Approximate values: calculated results with some random noise added.

Question: For amorphous Nb0.8Ti0.2O2.4 on 4H-SiC (remark: a learned potential made the glass), what is the VBO (barrier for holes from 4H-SiC into Nb0.8Ti0.2O2.4) in approximate r²SCAN with hybrid band edges? Answer: 2.38 eV.
In the case of Nb2O5(100) (C2/c)/RuAl2(001) (Fddd), the ΔEc (Nb2O5 relative to RuAl2) from approximate r²SCAN+rVV10 with HSE06 band edges is about -0.09 eV.
Modelling a beryllium–vacancy defect pair (Be(B)–V(As)) in cubic BAs (No. 216) (remark: Be_B–v_As(-1) can rearrange into a lower defect; Be_B–v_As can rearrange into a lower defect) with approximate HSE06, one finds that the transition level ε(-1/0) measured down from the CBM is 1.07 eV.
Checked the approximate r²SCAN+rVV10 with HSE06 band edges ΔEv (BiTeI relative to WSe2) for a WSe2/BiTeI heterobilayer (remark: this method failed a lab check: barrier for holes) and got about -0.23 eV.
If approximate HSE06 is used for Be in place of Al or Ga at the interface of Al0.5Ga0.5As on GaAs(001) (1.56×10¹⁴ per cm²), the resulting dopant energy at the interface relative to that in bulk Al0.5Ga0.5As is -0.10 eV.
For substitutional In on Ge or Si sites at the Si0.5Ge0.5/Ge(001) interface (2D concentration of 0.78×10¹⁴ atoms per cm²) (remark: the alloy is an ordered stand-in), the dopant energy at the interface relative to that in bulk Si0.5Ge0.5 at the approximate r2SCAN level of theory is -0.16 eV.
For reference, the approximate HSE06 metastable transition level ε(-2/-1) measured down from the CBM for N on O's site next to interstitial H in monoclinic ZrO2 (P21/c) is 1.51 eV.
With the approximate HSE06 functional, the relative energy when substituting for Ge in the bulk-like region of Ge (main interface site = 0) for substitutional Be on Ge or Si sites at the Si0.5Ge0.5/Ge(001) interface (2D concentration of 1.55×10¹⁴ atoms per cm²) (remark: the alloy is an ordered stand-in) works out to -0.09 eV.
Modelling the ZrO2/crystalline TaZrN2 interface (remark: a learned potential made the glass) with approximate r2SCAN, one finds that the rigid work of separation is about 0.70 J/m^2.
For reference, the approximate r2SCAN relative energy when substituting for Ge in the bulk-like region of Ge (main interface site = 0) for Zn replacing Ge or Si at the interface between Ge and the Si(110) substrate (2D concentration of 1.59×10¹⁴ atoms per cm²) is about -0.15 eV.
Turning to an yttrium–yttrium defect pair (Y(Ca)–Y(Ca)) in fluorite CaF2, the approximate HSE06 binding energy for Fermi level at the host's own trapped hole's level (positive means attraction) amounts to -0.41 eV.
